Estimates from a network trained on simulations for real and hypothetical materials (not calculations)

crystal & symmetry & case & method & surface formation energy [J m⁻²] \\
\hline
CaNiSn(010) surface & P2$_1$/c & - & ML-r2SCAN & 0.96 \\
V$_3$B(001) surface & Pnma & - & ML-r2SCAN & 3.31 \\
SrPr2PtO5 & P4/mbm & (110) surface & ML-r2SCAN & 1.37 \\
Pb$_4$SiSb$_3$(0001) surface & R3m & - & ML-optB86b-vdW & 0.30 \\